Output of a DFT surrogate for possibly hypothetical materials (not first-principles results).

When ZnSe(110) with a Ba2ZnSb2(010) overlayer is calculated with ML-r2SCAN+rVV10 with HSE06 band edges, the valence-band offset (film minus the substrate) is 1.54 eV.
We ran ML-r2SCAN+rVV10 on the (100) face of ordered Hg0.5Zn0.5As2 (P1) and found that its IP is 4.87 eV.
We ran ML-r2SCAN+rVV10 on Pm-3m TlCl(100) on P63/mmc Al5C3N(0001) (remark: this method failed a lab check) and found that its work of separation (WoS) is 0.28 J/m^2.
When As2Sr2Zn (Ibam) is calculated with ML-r2SCAN+rVV10, the formation energy is -1.16 eV per atom.
We ran ML-r2SCAN+rVV10 on P21/m HfS3(001) on Pnma Pd3B(010) (remark: this method failed a lab check) and found that its work of separation (WoS) is 1.43 J/m^2.
When Sn on As's site in BaIn2As2 (P2/m) is calculated with ML-r2SCAN with HSE06 band edges (remark: further charges may be stable), the ε(1+/0) − Ev is 0.01 eV.
We ran ML-r2SCAN and HSE06 on lithium formate monohydrate (CH3LiO3) and found that its optical dielectric constant is 2.08.
When BK3P2 (C2/c) is calculated with ML-HSE06+D3, the predicted bandgap is 2.55 eV.
We ran ML-HSE06 on HfMnN (P3m1) and found that its predicted bandgap is 0.00 eV.
When Fe2PdSc8 (C2/m) is calculated with ML-r2SCAN, the plasma frequency is 1.54 eV.
We ran ML-r2SCAN on an amorphous SiO2/HfO2 stack with an oxide layer whose cations are 75% gallium and 25% rubidium (remark: a learned potential made the glass; this method failed a lab check; the HfO2 is largely crystalline) and found that its ΔVt is -0.564 V.
We ran ML-r2SCAN on C3Hf2Mg2 (R-3m) and found that its intraband plasma energy at the r2SCAN level is 2.99 eV.